Machine-learning estimates for known or invented materials:

| formula | symmetry | case | theory | WF [eV] |
|---|---|---|---|---|
| (116) Ir5Ag2Sb surface | No. 139 | - | ML-r2SCAN | 4.8 |
| (010) Hf10In3Sb3 surface | No. 42 | - | ML-r2SCAN+rVV10 | 4.2 |
| HfTa2C2 | R-3m | (0001) surface | ML-r2SCAN | 4.9 |
| (01-12) Ce2Rh3Zn surface | No. 166 | - | ML-r2SCAN | 3.2 |